Surrogate-model predictions

compound	system	functional	result
beta-silicon nitride	beryllium-oxygen pair (Be_Si–O_i)	estimated hybrid DFT (HSE06)	binding energy (neutral pair from neutral constituents, > 0 is attractive) 1.7 eV
zinc-blende silicon carbide	oxygen-lithium pair (O_C–Li_i)	ML-predicted hybrid DFT (HSE06)	binding energy (O_C[+1] + Li_i[+1] → (O_C-Li_i)[+2], > 0 is attractive) -0.16 eV